Estimated by a model fitted to DFT

According to estimated r²SCAN+rVV10, La (111) on a TiAl-terminated Ti<sub>3</sub>AlC (111) substrate (remark: this method has passed no lab check, and failed one on pairs that react) has a work of interfacial separation per unit area of 2.5 J/m².
At the estimated r²SCAN+rVV10 level, Ir(001) on Ta2C(01−11) (anti-CdI2 structure) (remark: this method has passed no lab check, and failed one on pairs that react) shows a work of interfacial separation per unit area of 5.4 J/m².
According to estimated r²SCAN+rVV10, P-3m1 Ta2C(10-10) on P-6m2 LiPd(10-10) has an interface separation energy of 4.2 J/m².
At the estimated r²SCAN+rVV10 level, P63/mmc Ti2GaN(0001) on Im-3m Fe(111) shows an interface separation energy of 4.5 J/m².
At the estimated r²SCAN+rVV10 level, orthorhombic Cr<sub>3</sub>C<sub>2</sub> (001) covered by monoclinic TaSb<sub>2</sub> (20-1) shows an interface separation energy of 2.6 J/m².
According to estimated r²SCAN+rVV10, cubic CoAl<sub>2</sub>O<sub>4</sub> (100) covered by spinel ZnCr<sub>2</sub>O<sub>4</sub> (100) has an interface separation energy of 6 J/m².
At the estimated r²SCAN+rVV10 level, body-centered tetragonal In (101) covered by tetragonal MnGa (001) shows an interface separation energy of 2.4 J/m².
At the estimated r²SCAN+rVV10 level, Fm-3m Al(110) on Fm-3m Co(111) shows an interface separation energy of 3.4 J/m².
At the estimated r²SCAN+rVV10 level, tetragonal Y<sub>2</sub>BiO<sub>2</sub> (103) covered by hexagonal WC (10-11) shows an interface separation energy of 2.1 J/m².
At the estimated r²SCAN+rVV10 level, Cu (111) on an YVO<sub>4</sub> (110) substrate (remark: this method failed a lab check: a work of adhesion's change between two substrates) shows a work of interfacial separation per unit area of 0.7 J/m².
According to estimated r²SCAN+rVV10, hexagonal InGaO<sub>3</sub> (0001) covered by rhombohedral Al<sub>4</sub>C<sub>3</sub> (0001) has an interface separation energy of 1.3 J/m².
At the estimated r²SCAN+rVV10 level, cubic Nb<sub>3</sub>Sn (110) covered by hexagonal MgB<sub>2</sub> (10-11) shows an interface separation energy of 4 J/m².
According to estimated r²SCAN+rVV10, hexagonal BeO (0001)A covered by hexagonal Hf (0001) (remark: this method failed a lab check: work of separation) has an interface separation energy of 2.2 J/m².
According to estimated r²SCAN+rVV10, Pca21 ZrO2(100) on Pnma LaYO3(001) has an interface separation energy of 1.9 J/m².
According to estimated r²SCAN+rVV10, cubic ZrRh<sub>3</sub> (110) covered by orthorhombic YSi (001) has an interface separation energy of 4.2 J/m².
According to estimated r²SCAN+rVV10, orthorhombic ZnSb (100) covered by orthorhombic LaRh (010) (remark: this method failed a lab check: work of separation) has an interface separation energy of 1.6 J/m².